Estimates, from a fitted model

Among its properties, Si0.05Ti0.95 has an ML-estimated C44 of 60 GPa.
Tb2MgSe4 has a room-temperature ML-estimated elastic constant C44 of 23.2 gigapascals.
// TiNi2O4: ML-estimated elastic constant c44 is 83 GPa